Crystal & Symmetry & Functional & Remark & Result \\
\hline
Gd2 Rh8 Si4 Zn5 & P$\bar{3}$ & ML-r2SCAN & - & universal elastic anisotropy (A$_U$) 0.30 \\
Cr1 Ge3 Sc2 & P$\bar{4}$2m & ML-r2SCAN & - & unscreened plasma energy (minimum over polarisation directions) 1.97 eV \\
Mg1 Mn4 O5 & R$\bar{3}$m & ML-r2SCAN+U & - & magnetic energy difference ΔE = E$_{other}$ − E$_{FM}$ (lowest-energy other order) -79 meV per magnetic atom \\
P21/m MoTe2(001) on I-42d SiO2(100), fit 2 & - & ML-r2SCAN+rVV10 with HSE06 band edges & this method failed a lab check & barrier height Φ$_{Bp}$ 4.79 eV \\
Ir1 Pd1 V6 & Pm$\bar{3}$ & ML-r2SCAN & - & N(E$_F$) 0.94 per eV per atom \\
Cu1 Nb1 V3 & P$\bar{1}$ & ML-r2SCAN & - & width of the hyperbolic region 0.000 eV \\
K3 O14 Sb5 & P31m & ML-r2SCAN & - & zero-point energy (ZPE) 67.4 meV/atom \\
Co2 Ti1 Y2 & Immm & ML-r2SCAN & - & plasma frequency along the direction where it is highest 3.21 eV \\
Ga5 Ir1 Rh1 Sc3 & P1 & ML-r2SCAN & - & incompressibility K 114 GPa \\
Rh6 V1 Zn1 & P4/mmm & ML-r2SCAN & - & average interband ε₂ between 800 and 2500 nm 77.7 \\
Dy(HCS$_2$)$_3$ & R$\bar{3}$c & ML-r2SCAN+rVV10 & - & electron effective mass along c 2.32 m_0 \\
CuH6C7SeSO4 & P21/m & ML-r2SCAN+rVV10 & - & longitudinal sound velocity v$_L$ 3.46 km/s \\